Estimates, from a fitted model

For each compound: ML-estimated melting point [K]; ML-estimated highest optical phonon frequency [cm⁻¹]; ML-estimated bulk modulus B [GPa]
CsCl0.2Br0.8, 893, 98, 16.2
platinum(II) bromide, 677, 250, 18.6
PdCl4, 386, 430, 15.7
Ce2Sn17, 787, 160, 54
AgGeClO, 722, 690, 27.9
ZnP, 1174, 380, 80
tetragonal PbReO4 (I41/a), 1109, 870, 56
Dy26In9Co8, 1172, 190, 61
orthorhombic HfIn2 (Fddd), 1418, 170, 90
LaAlAg2S4, 1392, 430, 57
ZnRh2, 1589, 240, 192
InAg, 666, 150, 68
KGd6Al3O14, 2174, 820, 128
InP0.89Sb0.11, 1179, 320, 66
SrCdGeSe4, 1166, 290, 35.2
Rb2LaBr5, 914, 160, 16.3